Machine-learning estimates, not calculations

Compound; Method; Remark; Work of separation [J/m²]
trigonal Pr2O2S(0001) covered by cubic ZnSe(111)B; ML-estimated r2SCAN+rVV10; -; 0.91
cubic CaS(100) covered by cubic CoAl2O4(100); ML-estimated r2SCAN+rVV10; -; 1.51
2H-AgAlO2(10-10) covered by tetragonal CuAlSe2(101); ML-estimated r2SCAN+rVV10; -; 1.05
β-ZrMo2O8(001) covered by fcc Ag(110); ML-estimated r2SCAN+rVV10; this method failed a lab check: work of separation; 0.72
tetragonal BaSe3(100) covered by hexagonal ScB2(0001); ML-estimated r2SCAN+rVV10; this method failed a lab check: work of separation; 3.83
P-6m2 TaN(10-11) on Fm-3m Co2FeAl(110); ML-estimated r2SCAN+rVV10; -; 4.19
cubic NaCl(110) covered by cubic KTaO3(100); ML-estimated r2SCAN+rVV10; -; 0.67
Pmmn Cu3Ge(001) on Pmc21 AlGaN2(010) [wurtzite (10-10)]; ML-estimated r2SCAN+rVV10; this method failed a lab check: work of separation; 1.71
cubic ZnAl2O4(100) covered by orthorhombic Ir3Si4(100); ML-estimated r2SCAN+rVV10; this method failed a lab check: work of separation; 2.53
α-Bi2Ti4O11(20-1) covered by ε-GaSe(0001); ML-estimated r2SCAN+rVV10; -; 0.21
tetragonal TiSb2(112) covered by fcc Pd(100); ML-estimated r2SCAN+rVV10; -; 3.38
cubic LuPd(100) covered by tetragonal FePt(100); ML-estimated r2SCAN+rVV10; -; 4.24